Properties predicted by machine learning for real and hypothetical materials (not calculations)

ML-RPBE predicts that the (1 0 1) face of Pd-Ga-Sn compound Pd₆GaSn (P4/mmm) has a DFT-RPBE adsorption energy E_ads of N of 1.13 eV.

ML-DFT (r2SCAN) predicts that the (0 0 1) face of TaHf₃Se₄ (tantalum hafnium selenide) (I4/mmm) has an E_ads(H) from r2SCAN of -0.18 eV.

ML-DFT (r2SCAN) predicts that the (5 1 1) face of ZnAsO₄ (Cmmm) has an energy of adsorption of CO (r²SCAN meta-GGA) of -0.86 eV.

ML-RPBE gives the (1 1 0) face of Rh-Pd-Ga-In compound RhPdGaIn (F-43m) a DFT-RPBE adsorption energy E_ads of H of -0.04 eV.

ML-DFT (r2SCAN) gives the (1 0 3) face of RhPtV₆Al₂Ti₂ (P4mm) an E_ads(F) from r2SCAN of -2.55 eV.

an ML model of the study of adsorption in HSE06 (starting from r2SCAN+rVV10's structures) gives the (110) surface of Ba8CuPd6O21 (F-43m) an O adsorption energy (HSE06) of 2.40 eV.

ML-RPBE gives the (11-20) face of Co-Ni compound Co₇Ni (P-6m2) a RPBE adsorption energy of OH of -0.43 eV.

ML-RPBE predicts that the (0 1 0) face of Th-In compound ThIn (Cmcm) has a DFT-RPBE adsorption energy E_ads of N of -1.55 eV.

ML-DFT (r2SCAN) gives the (110) surface of PtAgAu3 (C2/c) an E_ads(H) from r2SCAN of -0.24 eV.

ML-DFT (r2SCAN) predicts that the (011) surface of La6Zn6Ga2BN9 (Cmcm) has an E_ads(H) from r2SCAN of -0.65 eV.

ML-RPBE predicts that the (105) surface of Mn4CoAl5 (P4/mmm) has a RPBE adsorption energy of HCOO of -1.69 eV.

ML-DFT (r2SCAN) gives the (1 0 0) face of V₄In₃AuO₁₆ (vanadium indium gold oxide) (Aea2) an E_ads(H) from r2SCAN of -1.48 eV.